Within ML-r2SCAN+rVV10, amorphous Fe82Si9N9 at 2.851 g/cm³ (remark: a learned potential made the glass) is found to have an elastic modulus of 238 GPa.
Gallium substituting for magnesium in KMgAsO4 in P63 was studied in ML-HSE06 (remark: further charges may be stable), where its E(1+/0) - E_VBM equals 4.82 eV.